Compound; Functional; Free energy of segregation to grain boundaries [eV]
solid solution of bismuth in copper at a temperature of 400 K; ML-r²SCAN; -1.0